Predictions of a model fitted to DFT for possibly hypothetical materials (not simulated directly):

* W(110) on a SrO(001) (rock salt type) substrate: ML-r²SCAN+rVV10 with HSE06 band edges n-type Schottky barrier height 1.49 eV
* Zn8Ir(101) slab (I4/mmm): ML-r2SCAN meta-GGA work function Φ 4.25 eV
* Ta2Hf2N3(10-14) slab (R-3m): ML-r2SCAN meta-GGA surface energy σ 2.02 J m-2
* K0.5Na0.5TaO3/Ba0.5Ca0.5HfO3 on BaZrO3(001): an ML model of a dielectric-dependent hybrid with spin–orbit coupling (remark: this method failed a lab check) E_c(Ba0.5Ca0.5HfO3) - E_c(K0.5Na0.5TaO3) 1.97 eV
* NiAl(110) on a Li3PO4(110) (lithiophosphate type) substrate: ML-r²SCAN+rVV10 with HSE06 band edges n-type Schottky barrier height 4.49 eV
* K2CdS2O8 (R-3m): ML-r2SCAN meta-GGA electron effective mass m* 0.58 m0
* Co3LiF8 (P31m): ML-r²SCAN+U (remark: without LO-TO splitting) highest Γ-point phonon frequency 560 cm⁻¹
* a-Ge–Si–Te–Se (32 at.% Ge, 21 at.% Si, 27 at.% Te and 20 at.% Se): ML-r²SCAN+D3 (remark: a learned potential made the glass) predicted energy gap excluding band tails 1.25 eV
* CdNd3Sb4Se8 (I-43d): ML-r²SCAN, quasi-harmonic to first order mean linear thermal expansion coefficient at 300 K from r2SCAN 17.8 ppm/°C
* CaGa2(ZrO3)4 (P-1): ML-r2SCAN meta-GGA electron effective mass m* 2.8 m0
* Ni9As2S4 (P321): ML-r2SCAN meta-GGA bulk elastic modulus 142 GPa
* a-Ti0.8Sc0.2O1.9/WSe2 monolayer stack: ML-r²SCAN with hybrid band edges (remark: a learned potential made the glass; this method failed a lab check) conduction-edge offset (Ti0.8Sc0.2O1.9 relative to WSe2) -0.11 eV